Estimated by a model fitted to DFT

Calculations on the Co(0001)–OsB$_{2}$(110) (ruthenium diboride type) interface with ML-estimated r2SCAN+rVV10 (remark: this method has passed no lab check, and failed one on pairs that react) yield an interfacial cleavage energy of 3.93 J/m².
With ML-estimated r2SCAN+rVV10, we obtain for Pbcn Mo2C(010) on P42/mnm MgF2(100) (remark: this method failed a lab check: work of separation) a work of separation (WoS) of 1.13 J/m².
Calculations on an orthorhombic RuGa$_{2}$(111)/PuBr3-type DyCl$_{3}$(001) junction with ML-estimated r2SCAN+rVV10 yield a work of separation (WoS) of 0.48 J/m².
Calculations on P213 FeSi(110) on Fm-3m BaS(100) with ML-estimated r2SCAN+rVV10 yield a work of separation (WoS) of 0.85 J/m².